trigonal AsBO5Ra (P3221), substitutional potassium impurity at the radium site
functional: ML-r²SCAN with HSE06 band edges
remark: further charges may be stable
E(-/0) - E_VBM: 1.33 eV

tetragonal aluminum thiophosphate (P-42c), substitutional nitrogen impurity at the sulfur site
functional: ML-HSE06
remark: further charges may be stable
E(-/0) - E_VBM: 1.15 eV

CdGa4As4Se (R3m), As on Se's site
functional: ML-DD-RSH-CAM
remark: further charges may be stable
E(-/0) - E_VBM: 0.18 eV

AgAlTeSe (Cc), Mg on Al's site
functional: ML-HSE06
remark: further charges may be stable
E(-/0) - E_VBM: 0.06 eV

monoclinic magnesium pyrophosphate (C2/m), substitutional vanadium impurity at the magnesium site
functional: ML-r²SCAN with HSE06 band edges
remark: further charges may be stable
E(-/0) - E_VBM: 6.42 eV

InOF (P4/nmm), O vacancy
functional: ML-DD-RSH-CAM
remark: further charges may be stable
E(-/0) - E_VBM: 4.71 eV

rhombohedral boron monosulfide (R-3m), substitutional iron impurity at the sulfur site
functional: ML-DD-RSH-CAM
remark: further charges may be stable
E(-/0) - E_VBM: 1.74 eV

monoclinic AsCu5S7Si (P21), vacant sulfur site
functional: ML-r²SCAN with HSE06 band edges
remark: further charges may be stable
E(-/0) - E_VBM: 1.11 eV

tetragonal Al2GeN4Zn (I-42m), substitutional nickel impurity at the zinc site
functional: ML-r²SCAN with HSE06 band edges
remark: further charges may be stable
E(-/0) - E_VBM: 3.54 eV

rhombohedral Be4LiP3 (R-3m), phosphorus self-interstitial
functional: ML-r²SCAN with HSE06 band edges
remark: further charges may be stable
E(-/0) - E_VBM: 0.70 eV

orthorhombic As4Fe (C2221), substitutional carbon impurity at the arsenic site
functional: ML-HSE06
remark: further charges may be stable
E(-/0) - E_VBM: 0.74 eV

Y2Si2O7 (C2/m), Mg on Y's site
functional: ML-HSE06
remark: further charges may be stable
E(-/0) - E_VBM: 0.92 eV

RbNa2NbO4 (P21/m), W on Nb's site
functional: ML-r²SCAN with HSE06 band edges
remark: further charges may be stable
E(-/0) - E_VBM: 5.51 eV

Ag2ZnGeSe4 (I-4), Zn vacancy
functional: ML-HSE06
remark: further charges may be stable
E(-/0) - E_VBM: 0.28 eV

monoclinic AsSbSnZn (Cc), substitutional lithium impurity at the zinc site
functional: ML-r²SCAN+rVV10 with HSE06 band edges
remark: further charges may be stable
E(-/0) - E_VBM: 0.01 eV

tetragonal silver indium telluride (I-42d), substitutional magnesium impurity at the indium site
functional: ML-HSE06
remark: further charges may be stable
E(-/0) - E_VBM: 0.05 eV

tetragonal AgInMg2S4 (I-42m), substitutional fluorine impurity at the sulfur site
functional: ML-r²SCAN with HSE06 band edges
remark: further charges may be stable
E(-/0) - E_VBM: 2.09 eV

monoclinic AsSb3Si2Zn2 (C2), substitutional niobium impurity at the silicon site
functional: ML-r²SCAN with HSE06 band edges
remark: further charges may be stable
E(-/0) - E_VBM: 0.64 eV

tetragonal barium magnesium disilicate, substitutional aluminum impurity at the silicon site
functional: ML-HSE06
remark: further charges may be stable
E(-/0) - E_VBM: 1.34 eV

orthorhombic Li2Mg2O12S3 (Pbcn), substitutional nitrogen impurity at the oxygen site
functional: ML-r²SCAN with HSE06 band edges
remark: further charges may be stable
E(-/0) - E_VBM: 3.13 eV

hexagonal yttrium indium oxide (P63cm), substitutional silver impurity at the indium site
functional: ML-HSE06
remark: further charges may be stable
E(-/0) - E_VBM: 1.53 eV

YPSe3S (P-1), N on S's site
functional: ML-HSE06
remark: further charges may be stable
E(-/0) - E_VBM: 0.80 eV

monoclinic BaO12Sr3Zr4 (Pm), vacant barium site
functional: ML-HSE06
remark: further charges may be stable
E(-/0) - E_VBM: 0.92 eV

LaY4Ga5O15 (C2/c), interstitial La
functional: ML-r²SCAN with HSE06 band edges
remark: further charges may be stable
E(-/0) - E_VBM: 5.03 eV

KY3F10 (Fm-3m), Mg on Y's site
functional: ML-HSE06
remark: further charges may be stable
E(-/0) - E_VBM: 1.71 eV

triclinic BrCsF3Sb (P-1), fluorine self-interstitial
functional: ML-r²SCAN with HSE06 band edges
remark: further charges may be stable
E(-/0) - E_VBM: 1.53 eV

BaCa(CO3)2 (P321), N on O's site
functional: ML-HSE06
remark: further charges may be stable
E(-/0) - E_VBM: 2.75 eV

tetragonal Be3Se5Sr2 (I-4m2), substitutional lithium impurity at the beryllium site
functional: ML-r²SCAN+rVV10 with HSE06 band edges
remark: further charges may be stable
E(-/0) - E_VBM: 0.33 eV

Li3PS4 (I-42m), Li vacancy
functional: ML-r²SCAN with HSE06 band edges
remark: further charges may be stable
E(-/0) - E_VBM: 1.05 eV

CsSeS3 (C2), Se vacancy
functional: ML-DD-RSH-CAM
remark: further charges may be stable
E(-/0) - E_VBM: 2.27 eV

hexagonal tungsten disulfide (P63/mmc), substitutional fluorine impurity at the sulfur site
functional: ML-r²SCAN+rVV10 with HSE06 band edges
remark: further charges may be stable
E(-/0) - E_VBM: 1.41 eV

orthorhombic antimony(V) oxide (P212121), vacant antimony site
functional: ML-r²SCAN with HSE06 band edges
remark: further charges may be stable
E(-/0) - E_VBM: 2.02 eV